Approximate values from a learned model (not simulated directly).

| Crystal | Method | Remark | Separation work [J m-2] |
|---|---|---|---|
| R-3c TeO3(01-12) on F-43m CdS(110) | ML-r2SCAN+rVV10 | this method failed a lab check | 1.37 |
| InSe(0001) [P63/mmc] deposited on trigonal SiO2(10-10) | ML-r2SCAN+rVV10 | this method failed a lab check | 0.52 |
| P41212 Ti5Si4(001) on F-43m AlAs(100), fit 2 | ML-r2SCAN+rVV10 | this method failed a lab check | 2.46 |
| Fm-3m Al(110) on Fm-3m CaO(100) | ML-r2SCAN+rVV10 | this method failed a lab check | 0.94 |